Machine-learning estimates, not calculations

gold(110) [Fm-3m] deposited on lithium sulfide (110) [Fm-3m] | ML-predicted r2SCAN+rVV10 (remark: this method failed a lab check: work of separation) | work of interfacial separation: 1.1 J m-2
titanium disilicide (111) [Fddd] deposited on rubidium chloride (110) [Fm-3m] | ML-predicted r2SCAN+rVV10 (remark: this method failed a lab check: work of separation) | work of interfacial separation: 0.3 J m-2
P213 FeSi(100) on F-43m GaN(100) | ML-predicted r2SCAN+rVV10 | work of interfacial separation: 4.4 J m-2
VIr3(110) [Pm-3m] deposited on NdRhO3(100) [Pnma] | ML-predicted r2SCAN+rVV10 (remark: this method failed a lab check: work of separation) | work of interfacial separation: 3.7 J m-2
Zr3Al3C5(0001) [P6_3/mmc] deposited on Ba3As2O8(0001) [R-3m] | ML-predicted r2SCAN+rVV10 (remark: this method failed a lab check: work of separation) | work of interfacial separation: 0.8 J m-2
YGe3(010) [Cmcm] deposited on Pd3Te2(010) [Cmcm] | ML-predicted r2SCAN+rVV10 | work of interfacial separation: 3 J m-2
zirconia(101) [P4_2/nmc] deposited on Ba2ZnAs2(010) [Ibam] | ML-predicted r2SCAN+rVV10 | work of interfacial separation: 0.7 J m-2
HfIr3(100) [Pm-3m] deposited on titanium monoboride (001) [Pnma] | ML-predicted r2SCAN+rVV10 | work of interfacial separation: 5.8 J m-2
Ga(010) on LaAlO3(10−14) (rhombohedral perovskite structure) | ML-predicted r2SCAN+rVV10 (remark: this method failed a lab check: a work of adhesion's change between two substrates) | work of separation (WoS): 1.1 J m-2
HfW2(111) [Fd-3m] deposited on rubidium telluride (111) [Fm-3m] | ML-predicted r2SCAN+rVV10 (remark: this method failed a lab check: work of separation) | work of interfacial separation: 0.8 J m-2
yttrium disilicide (10-11) [P6/mmm] deposited on HoHg(100) [Pm-3m] | ML-predicted r2SCAN+rVV10 | work of interfacial separation: 2.3 J m-2
praseodymium dihydride (110) [Fm-3m] deposited on terbium oxytelluride (103) [I4/mmm] | ML-predicted r2SCAN+rVV10 (remark: this method failed a lab check: work of separation) | work of interfacial separation: 1.4 J m-2
Pnma SrZnO2(100) on P63/mmc TlInS2(0001) | ML-predicted r2SCAN+rVV10 | work of interfacial separation: 0.3 J m-2
R-3m PtCoO2(01-12) on Fm-3m LaP(100) | ML-predicted r2SCAN+rVV10 (remark: this method failed a lab check: work of separation) | work of interfacial separation: 1.7 J m-2
Ni(111) on WB(112) (α-MoB structure) | ML-predicted r2SCAN+rVV10 (remark: this method has passed no lab check, and failed one on pairs that react) | work of separation (WoS): 4.5 J m-2
Ir3Si(101) [I4/mcm] deposited on HoMg(100) [Pm-3m] | ML-predicted r2SCAN+rVV10 | work of interfacial separation: 4.3 J m-2
corundum-structured indium oxide (0001) covered by lead(111) | ML-predicted r2SCAN+rVV10 (remark: this method failed a lab check: a work of adhesion's change between two substrates) | work of separation (WoS): 1 J m-2
NbPd3(101) [I4/mmm] deposited on SrMg2N2(10-11) [P-3m1] | ML-predicted r2SCAN+rVV10 (remark: this method failed a lab check: work of separation) | work of interfacial separation: 2.9 J m-2
F-43m BeTe(111)A on R-3m NaYS2(0001) | ML-predicted r2SCAN+rVV10 | work of interfacial separation: 0.7 J m-2
potassium fluoride (100) [Fm-3m] deposited on lanthanum oxychloride (001) [P4/nmm] | ML-predicted r2SCAN+rVV10 | work of interfacial separation: 0.2 J m-2
C49-structured titanium disilicide (010) covered by rhodium(111) | ML-predicted r2SCAN+rVV10 (remark: this method has passed no lab check, and failed one on pairs that react) | work of separation (WoS): 4.9 J m-2
CuAu(001) [P4/mmm] deposited on Co2MnSi(110) [Fm-3m] | ML-predicted r2SCAN+rVV10 | work of interfacial separation: 3.4 J m-2
P63/mmc TaS2(0001) on P41212 TeO2(101) | ML-predicted r2SCAN+rVV10 (remark: this method failed a lab check: work of separation) | work of interfacial separation: 0.3 J m-2
SmRh(110) [Pm-3m] deposited on silver(100) [Fm-3m] | ML-predicted r2SCAN+rVV10 | work of interfacial separation: 2.3 J m-2